Machine-learning estimates, not calculations

zinc-blende ZnS, nearest-neighbour configuration of the Si_Zn substitutional defect and the F interstitial by ML-estimated HSE06 -> binding energy, neutral complex from neutral partners 2.46 eV
θ-Al2O3, Be on Al's site next to Lu on Al's site by ML-estimated HSE06 -> binding energy of the pair in charge state 0 0.35 eV